Calculated results with some random noise added

crystal & space group & system & functional & remark & result \\
\hline
α-quartz GeO2 & P3121 & vacancy of Ge next to a vacancy of O & approximate HSE & the host may rearrange around v_Ge–v_O(-4); v_Ge–v_O(-4) may not be converged; v_Ge–v_O can rearrange into a lower defect & (2−/4−) charge transition level below the CBM 0.23 eV \\
rutile TiO$_2$ & - & $\mathrm{V_{Ti}}$-$\mathrm{H_{i}}$ & approximate HSE & sensitive to the host's soft mode; the host may rearrange around v_Ti–H_i(+1); the host may rearrange around v_Ti(0) & association energy (Fermi level at the host's own trapped hole's level, > 0 is attractive) 0.56 eV \\
4H-SiC & P63mc & B on C's site & approximate HSE & - & (0/−) charge transition level above the VBM 0.74 eV \\
α-quartz SiO2 & P3221 & C on Si's site next to Mg on Si's site & approximate HSE & C_Si–Mg_Si(+2) can rearrange into a lower defect; the host may rearrange around C_Si–Mg_Si(+2); C_Si–Mg_Si can rearrange into a lower defect; the host may rearrange around Mg_Si(+1); a lower state of Mg_Si(+1) may be missing & association energy (Fermi level at the valence band maximum, > 0 is attractive) 1.49 eV \\
diamond cubic Si & #227 & $\mathrm{Al_{Si}}$-$\mathrm{Al_{Si}}$ & approximate HSE & - & association energy (($\mathrm{Al_{Si}}$–$\mathrm{Al_{Si}}$)$^{2-}$ from $\mathrm{Al_{Si}}^{-}$ + $\mathrm{Al_{Si}}^{-}$, > 0 is attractive) -0.62 eV \\
corundum Al$_2$O$_3$ & - & migration of the $\mathrm{C_{O}}$–$\mathrm{V_{O}}$ pair, q = 0 & approximate r²SCAN & - & 3D migration barrier 2.88 eV \\
wurtzite GaN & - & $\mathrm{P_{N}}$-$\mathrm{V_{Ga}}$ & approximate HSE & P_N–v_Ga(0) can rearrange into a lower defect; P_N–v_Ga can rearrange into a lower defect & association energy (($\mathrm{P_{N}}$–$\mathrm{V_{Ga}}$)$^{0}$ from $\mathrm{P_{N}}^{0}$ + $\mathrm{V_{Ga}}^{0}$, > 0 is attractive) 2.64 eV \\
hexagonal La$_2$O$_3$ & - & $\mathrm{N_{O}}$-$\mathrm{Zr_{La}}$ & approximate HSE & the host may rearrange around N_O–Zr_La(+5); N_O–Zr_La(+5) may not be converged & (5+/3+) charge transition level above the VBM 1.52 eV \\
HfZrO4 & Pc & Al on Zr's site next to Y on Zr's site, an ordered alloy & approximate HSE & the host may rearrange around Al_Zr–Y_Zr(+1) & (+/0) charge transition level above the VBM 0.58 eV \\
BN & F-43m & Ag migration by the interstitial mechanism, zinc-blende, charge +1 & approximate r²SCAN & - & 3D migration barrier 1.72 eV \\
cubic CaF$_2$ & - & $\mathrm{F_{i}}$-$\mathrm{H_{i}}$ & approximate HSE & - & association energy (neutral defects, > 0 is attractive) 5.73 eV \\
cubic BAs & F-43m & Be on B's site next to interstitial H & approximate HSE & - & association energy (neutral defects, > 0 is attractive) 1.64 eV \\
monoclinic ZrO$_2$ & #14 & $\mathrm{N_{O}}$-$\mathrm{Ta_{Zr}}$ & approximate HSE & N_O–Ta_Zr(+8) may not be converged; N_O–Ta_Zr(+6) may not be converged & (8+/6+) charge transition level above the VBM 0.2 eV \\
β-Si$_3$N$_4$ & - & $\mathrm{C_{Si}}$-$\mathrm{V_{N}}$ & approximate HSE & C_Si–v_N can rearrange into a lower defect & (+/0) charge transition level above the VBM 3.11 eV \\
zinc-blende Si$_{0.5}$Ge$_{0.5}$ & - & $\mathrm{C_{Si}}$-$\mathrm{H_{i}}$, ordered arrangement of the alloy atoms & approximate HSE & C_Si–H_i can rearrange into a lower defect; C_Si(0) can rearrange into a lower defect & association energy (($\mathrm{C_{Si}}$–$\mathrm{H_{i}}$)$^{0}$ from $\mathrm{C_{Si}}^{0}$ + $\mathrm{H_{i}}^{0}$, > 0 is attractive) 1.82 eV \\
diamond-cubic Ge & Fd-3m & Ga on Ge's site next to interstitial F & approximate HSE & - & association energy (($\mathrm{Ga_{Ge}}$–$\mathrm{F_{i}}$)$^{0}$ from $\mathrm{Ga_{Ge}}^{-}$ + $\mathrm{F_{i}}^{+}$, > 0 is attractive) 0.38 eV \\